Crystal & Method & Remark & Electron barrier [eV] \\
\hline
YH2(111)/Ag2ZnSnS4(001) stack & ML-r²SCAN+rVV10 with HSE06 band edges & this method failed a lab check & 0.2 \\
TiSe2(0001)/hexagonal CdS(10-10) stack & ML-r²SCAN+rVV10 with HSE06 band edges & this method failed a lab check & 1.3 \\
Fm-3m VN(100) on I4/mmm Ba2HfS4(001) & ML-r²SCAN+rVV10 with HSE06 band edges & this method failed a lab check & -0.3 \\
IrO2(110)/cubic GeTe(111) stack & ML-r²SCAN+rVV10 with HSE06 band edges & this method failed a lab check & 0.4 \\